Estimates, from a fitted model

Nb2CSe (ML-estimated Young's modulus: 177 GPa)

ZrNiGa intermetallic (ML-estimated Young's modulus: 225 GPa)

iron palladium oxide (FePdO) (ML-estimated Young's modulus: 103 GPa)